Machine-learning estimates, not calculations

Q: What does ML-r²SCAN+rVV10 give for cubic Ca(111) on kagome CoSn(10-10)?
A: The work of separation is 2.15 J/m².

Q: What does ML-r²SCAN+rVV10 give for hexagonal Zn(0001) on orthorhombic Sr2Ge(001) (remark: this method failed a lab check: work of separation)?
A: The work of separation is 1.33 J/m².

Q: What does ML-r²SCAN+rVV10 give for F-43m ScNiBi(110) on I4/mmm Ca4P2O(001)?
A: The work of separation is 0.96 J/m².

Task: estimate the ML-r²SCAN+rVV10 result for orthorhombic Ir3Si4(100) on monoclinic ZrSe3(001) (remark: this method failed a lab check: work of separation).
Answer: work of separation 1.08 J/m²

Q: What does ML-r²SCAN+rVV10 give for monoclinic Ir4Si5(001) on tetragonal ZrSiS(001)?
A: The work of separation is 1.09 J/m².

Task: estimate the ML-r²SCAN+rVV10 result for Pnma ZrGe(010) on Pnma PdSi(101).
Answer: work of separation 2.4 J/m²

Task: estimate the ML-r²SCAN+rVV10 result for C2/m CuAl(001) on Fm-3m TbTe(100).
Answer: work of separation 1.46 J/m²

Q: What does ML-r²SCAN+rVV10 give for P42/mnm MgF2(101) on P42/mnm TiO2(110)?
A: The work of separation is 0.87 J/m².

Q: What does ML-r²SCAN+rVV10 give for P-3m1 Ni2In3(01-11) on P63/mmc Zn(0001)?
A: The work of separation is 1.73 J/m².

Task: estimate the ML-r²SCAN+rVV10 result for R32 Ni3Se2(10-11) on P63/mmc PdTe(10-10).
Answer: work of separation 0.82 J/m²

Q: What does ML-r²SCAN+rVV10 give for tetragonal TiAlN2(001) [rock salt (100)] on tetragonal Ba2ZrO4(110) (remark: this method failed a lab check: work of separation)?
A: The work of separation is 1.28 J/m².

Task: estimate the ML-r²SCAN+rVV10 result for Zn(0001) on SiC(110) (zinc blende structure) (remark: this method failed its lab check).
Answer: work of separation 1.94 J/m²

Q: What does ML-r²SCAN+rVV10 give for orthorhombic BaAg2(011) on cubic SrO(100) (remark: this method failed a lab check: work of separation)?
A: The work of separation is 0.53 J/m².

Task: estimate the ML-r²SCAN+rVV10 result for B20 PdGa(100) on hexagonal Ru7B3(10-10).
Answer: work of separation 3.58 J/m²

Q: What does ML-r²SCAN+rVV10 give for rhombohedral Ca2PI(10-14) on rhombohedral B6P(10-11)?
A: The work of separation is 1.37 J/m².

Q: What does ML-r²SCAN+rVV10 give for L10 MnPt(001) on hexagonal WS2(0001) (remark: this method failed a lab check: work of separation)?
A: The work of separation is 1.12 J/m².

Q: What does ML-r²SCAN+rVV10 give for cubic LiCl(100) on tetragonal Bi2O2Te(112)?
A: The work of separation is 0.33 J/m².

Q: What does ML-r²SCAN+rVV10 give for Fe(110) on HfO2(210) (polar orthorhombic hafnia structure) (remark: this method failed a lab check: a work of adhesion's change between two substrates)?
A: The work of separation is 1.55 J/m².

Q: What does ML-r²SCAN+rVV10 give for P-3m1 SiTe2(01-11) on Pm-3m BaSnO3(100) (remark: this method failed a lab check: work of separation)?
A: The work of separation is 0.46 J/m².

Q: What does ML-r²SCAN+rVV10 give for tetragonal TiH2(112) on rhombohedral Bi2Te3(0001) (remark: this method failed a lab check: work of separation)?
A: The work of separation is 0.86 J/m².

Task: estimate the ML-r²SCAN+rVV10 result for Pm-3m BaMoO3(100) on P4/nmm LaCuOSe(102) (remark: this method failed a lab check: work of separation).
Answer: work of separation 1.53 J/m²

Q: What does ML-r²SCAN+rVV10 give for hexagonal Y5Ge3(0001) on orthorhombic TiGe2(010)?
A: The work of separation is 2.52 J/m².

Task: estimate the ML-r²SCAN+rVV10 result for Y(0001) on ZrC(110) (rock salt type) (remark: this method has passed no lab check, and failed one on pairs that react).
Answer: work of separation 3.88 J/m²

Q: What does ML-r²SCAN+rVV10 give for hexagonal Ta2GaC(0001) on tetragonal ZrAl3(001)?
A: The work of separation is 4.28 J/m².